Machine-learning estimates, not calculations

ML-r²SCAN+rVV10 gives hexagonal YCuO2(10-10)/tetragonal Sr3SiO5(100) a work of separation (WoS) of 0.8 J m⁻².
ML-r²SCAN+rVV10 gives C2/m CuAl(001) on R-3m KPrS2(10-14) (remark: this method failed a lab check: work of separation) a work of separation (WoS) of 1 J m⁻².
ML-r²SCAN+rVV10 gives hexagonal Ni3N(10-11)/B2 TiTc(110) a work of separation (WoS) of 4.4 J m⁻².
ML-r²SCAN+rVV10 gives MAX-phase Ti2AlN(0001)/tetragonal TaP(101) a work of separation (WoS) of 4.5 J m⁻².